# Properties predicted by machine learning for known or invented materials

Calculations on the point defect Y(Ba) in trigonal BaCu2GeTe4 in P3121 with ML-r²SCAN+rVV10 with HSE06 band edges (remark: further charges may be stable) yield a (0/+) defect level above the top of the valence band of 0.96 eV.
With ML-r²SCAN with hybrid band edges, we obtain for the amorphous Al0.7Sc0.3O1.5/InGaAs2 heterojunction (remark: a learned potential made the glass; this method failed a lab check) a ΔEc (Al0.7Sc0.3O1.5 relative to InGaAs2) of 3.13 eV.
Calculations on AuIn2(111)/MoSi2N4 monolayer with ML-r²SCAN+rVV10 with HSE06 band edges (remark: this method failed a lab check) yield a Schottky barrier to the conduction band of 0.26 eV.
Calculations on orthorhombic Fe3CoB3 (iron cobalt boride) in Pnma with ML-r²SCAN yield a B0 of 246 GPa.
With ML-r²SCAN+U+rVV10, we obtain for triclinic PdGeF6·6H2O in P-1 an electron effective mass m* of 18.7 m0.
Calculations on the (210) facet of monoclinic Al4As2Se3 in Pc (from the bulk band edges) with ML-HSE yield an ionisation energy of 6.16 eV.
With ML-HSEsol, we obtain for triclinic Ba2Ga2HgSe8Ti in P1 a ΔHf of -1.24 eV atom⁻¹.
With ML-r²SCAN+rVV10, we obtain for monoclinic Rb2Au2US4 (rubidium gold uranium sulfide) in C2/m a predicted band-gap energy of 0.55 eV.
With an ML model of a dielectric-dependent hybrid+SOC, we obtain for the AgTaxNb1−xO3 (x = 0.5)/PbSnO3 heterojunction, coherently strained to (001)-oriented SrTiO3 (remark: this method failed a lab check) a band offset CBM(PbSnO3) − CBM(AgTa0.5Nb0.5O3) of 0.35 eV.
Calculations on a film of CuAu(101) on monoclinic tungsten trioxide-type WO3(010) with ML-r²SCAN+rVV10 with HSE06 band edges yield a Schottky barrier to the conduction band of 0.09 eV.
With ML-r²SCAN, we obtain for ZrFe2Ni in P4/mmm a predicted band-gap energy of 0.00 eV.
With ML-r²SCAN, we obtain for the (10-10) facet of hexagonal AuAlO2 (gold aluminum oxide) in P63/mmc (from the bulk band edges) an ionisation energy of 5.18 eV.